## Os(0001) on MgTiO3(0001) (ilmenite structure)
ML-r²SCAN+rVV10 results
remark: this method failed a lab check
interfacial work of separation: 0.85 J/m²

## Rh(111)–Zr-ended CaZrO₃(010) (orthorhombic perovskite structure) interface
ML-r²SCAN+rVV10 results
remark: this method failed a lab check
interfacial work of separation: 1.70 J/m²

## Pt(001)–CoSi(110) (FeSi structure) interface
ML-r²SCAN+rVV10 results
remark: this method failed a lab check
interfacial work of separation: 4.27 J/m²

## TiN(001) on S-ended Ti2SC(0001) (211 MAX structure)
ML-r²SCAN+rVV10 results
remark: this method failed a lab check
interfacial work of separation: 1.58 J/m²